According to ML-r2SCAN+rVV10, P4/nmm PrOCl(001) on Fm-3m AgCl(100) (remark: this method failed a lab check) has a W$_{sep}$ of 0.53 J/m^2.

According to ML-DFT (r2SCAN), V$_3$S$_4$ (Pnnm) has a shear modulus μ of 65 GPa.

According to ML-r2SCAN+rVV10, P4mm BaTiO3(100) on F-43m ScNiSb(110) (remark: this method failed a lab check) has a W$_{sep}$ of 1.58 J/m^2.

At the ML-DFT (r2SCAN) level, CaNdIrScSi$_4$ (P2$_1$/m) shows a shear modulus μ of 57 GPa.